Machine-learning estimates, not calculations

Within ML-HSE, Bi hopping between interstitial positions in tetragonal SrTiO3 (charge state +5) is found to have a migration barrier of 2.27 eV.
Zn-vacancy-assisted migration of Zn-site Sr in zinc-blende ZnS (charge state -2) was studied in estimated HSE, where its migration barrier equals 1.83 eV.
Within ML-r²SCAN, O-vacancy-assisted migration of O-site As in bixbyite Sc2O3 (charge state -1) is found to have a migration barrier of 3.08 eV.
Within ML-predicted r²SCAN, Co migration by the interstitial mechanism in SnO2 in P42/mnm (rutile, charge +1) is found to have a migration barrier of 0.57 eV.